## orthorhombic Cu3YCO3F7(110) (Cmcm), from the bulk band edges
ML-hybrid DFT (HSE06) results
ionization potential: 8.51 eV